Rough figures, taken from calculations and perturbed at random.

What does approximate r2SCAN meta-GGA give for the three-dimensional migration energy of Co$_{\mathrm{i}}$ diffusion in ZnTe (#216, zinc-blende, singly positive, unpaired electrons: 2) (remark: The search reached its limit of time before it had tried every likely hop, so a lower path is likelier than usual)? about 0.4 eV.
For Ti$_{\mathrm{i}}$ diffusion in BeO (#186, wurtzite, doubly positive, unpaired electrons: 2), approximate HSE06 hybrid DFT gives the migration barrier within the (0 0 1) plane as 1.00 eV.
We report the approximate HSE06 hybrid DFT three-dimensional migration energy for Cr migration by the interstitial mechanism in BN (F-43m, zinc-blende, charge 0) (remark: At the highest saddle the closed shell isn't the lowest electronic state) as 4.1 eV.
The approximate HSE06 hybrid DFT value of the migration energy (E$_m$) parallel to [0 1 0] for W$_{\mathrm{i}}$ diffusion in Al$_2$O$_3$ (#12, θ-phase, doubly positive, unpaired electrons: 2) is 0.7 eV.
In approximate r2SCAN meta-GGA, the migration energy (E$_m$) parallel to [0 0 1] associated with Pt$_{\mathrm{i}}$ diffusion in GeO$_2$ (#152, α-quartz, net charge 0) is 0.8 eV.
The migration energy (E$_m$) parallel to [0 1 0] that approximate r2SCAN meta-GGA assigns to Hf$_{\mathrm{i}}$ diffusion in InGaZnO$_4$ (#10, ordered crystalline, net charge +4) (remark: In r2SCAN a form with the displaced host atom further from the guest, or the host further rearranged, lies up to 0.9 eV below the lowest compact form) is 2.09 eV.
Going by approximate r2SCAN meta-GGA, the migration barrier within the (0 0 1) plane for As$_{\mathrm{i}}$ diffusion in WS$_2$ (#194, bulk 2H, singly negative) (remark: In r2SCAN a form with the displaced host atom further from the guest, or the host further rearranged, lies up to 0.3 eV below the lowest compact form) should be about 0.9 eV.
The approximate HSE06 hybrid DFT result for the migration barrier within the (0 0 1) plane of Fe migration by the vacancy mechanism in La2O3 (P-3m1, hexagonal, on La's site, paired with a vacancy of La, charge -3, unpaired electrons: 5) is about 1.64 eV.
This section concerns Br$_{\mathrm{i}}$ diffusion in SnO (#129, tetragonal, singly negative) (remark: The lowest form's or the saddle's largest moves, in the smaller cell and then in HSE06, add up to over 0.8 Å, so HSE06's value is less sure), whose migration barrier within the (0 0 1) plane in approximate r2SCAN meta-GGA is 0.51 eV.
For vacancy-mediated Ta diffusion on the Sn sublattice in SnO$_2$ (#136, rutile, triply negative), the migration energy (E$_m$) parallel to [0 0 1] at the approximate HSE06 hybrid DFT level of theory is 3.64 eV.
The approximate HSE06 hybrid DFT functional places the three-dimensional migration energy for Fe$_{\mathrm{i}}$ diffusion in AlAs (#216, zinc-blende, net charge 0, unpaired electrons: 2) at about 0.85 eV.
For the migration energy (E$_m$) parallel to [0 1 0] of K$_{\mathrm{i}}$ diffusion in HfO$_2$ (#14, monoclinic, singly positive), approximate HSE06 hybrid DFT yields about 1.94 eV.
If you need the migration barrier within the (0 0 1) plane for vacancy-mediated Ge diffusion on the Ga sublattice in GaN (#186, wurtzite, doubly negative), approximate HSE06 hybrid DFT gives 3.23 eV.
Estimated three-dimensional migration energy for Mg$_{\mathrm{i}}$ diffusion in InP (#216, zinc-blende, doubly positive) (approximate r2SCAN meta-GGA): 0.65 eV.
Approximate HSE06 hybrid DFT predicts the migration barrier within the (0 0 1) plane for Ru migration by the interstitial mechanism in BN (P63/mmc, hexagonal, charge +2) to be 3.17 eV.
